Properties predicted by machine learning for real and hypothetical materials (not simulated directly):

ML-r2SCAN run on AgYS2O8 (space group C2/m), (001)-oriented surface finished: estimated Eg(surface) = 3.73 eV
ML-r2SCAN+U+rVV10 run on BiMnCl6 (space group C2), (10-1) surface finished: estimated Eg(surface) = 0.66 eV
ML-r2SCAN run on Ga5Gd3O12 garnet, (100)-oriented surface finished: estimated Eg(surface) = 2.57 eV
ML-r2SCAN run on AlMnLa3S7 (space group P6_3), (10-12)-oriented surface finished: estimated Eg(surface) = 1.73 eV
ML-r2SCAN+U run on LaBO3 (space group R-3c), (01-12) surface finished: estimated Eg(surface) = 4.46 eV
ML-r2SCAN run on TaTmO4 (space group P2/c), (10-1)-oriented surface (remark: 4f levels left out) finished: estimated Eg(surface) = 4.37 eV
ML-r2SCAN run on Ir3Sn2O10 (space group Cmm2), (100) surface finished: estimated Eg(surface) = 0.00 eV
ML-r2SCAN run on Al3AuP2Te2 (space group P-4m2), (001)-oriented surface finished: estimated Eg(surface) = 0.71 eV
ML-r2SCAN run on ZnAsTe (space group P21/c), (100) surface finished: estimated Eg(surface) = 0.78 eV
ML-r2SCAN run on BiZn2NbO6 (space group P-1), (010) surface finished: estimated Eg(surface) = 2.98 eV
ML-r2SCAN run on AlScGeO5 (space group Pbam), (110)-oriented surface finished: estimated Eg(surface) = 4.00 eV
ML-r2SCAN+U run on TaLuO4 (space group I4_1/a), (001)-oriented surface finished: estimated Eg(surface) = 4.66 eV
ML-r2SCAN run on SrAs2O6 (space group C2/c), (100)-oriented surface finished: estimated Eg(surface) = 3.62 eV
ML-r2SCAN+rVV10 run on AlLiTe2 (space group I4/mcm), (110)-oriented surface finished: estimated Eg(surface) = 1.99 eV
ML-r2SCAN run on Tl2BaBr8 (space group C2/m), (100)-oriented surface finished: estimated Eg(surface) = 1.73 eV
ML-r2SCAN run on RaTi5O11 (space group I23), (110) surface finished: estimated Eg(surface) = 2.81 eV
ML-r2SCAN+rVV10 run on HgLi2Te2 (space group I-42d), (213)-oriented surface finished: estimated Eg(surface) = 1.35 eV
ML-r2SCAN run on Ba3Si2Y6O16 (space group P-1), (10-1) surface finished: estimated Eg(surface) = 3.89 eV
ML-r2SCAN+rVV10 run on Fr3Tl2Cl9 (space group R-3c), (01-12) surface finished: estimated Eg(surface) = 2.41 eV
ML-r2SCAN run on LaS2 (space group Pnma), (100) surface finished: estimated Eg(surface) = 0.89 eV
ML-r2SCAN run on Ta3YO9 (space group P2_1), (101)-oriented surface finished: estimated Eg(surface) = 3.09 eV
ML-r2SCAN run on AlInO4 (space group P2/c), (111) surface finished: estimated Eg(surface) = 1.92 eV
ML-r2SCAN+rVV10 run on Ag3KTe2 (space group C2/m), (001)-oriented surface finished: estimated Eg(surface) = 0.57 eV
ML-r2SCAN run on RhIn2Cl4 (space group P4/ncc), (102)-oriented surface finished: estimated Eg(surface) = 0.41 eV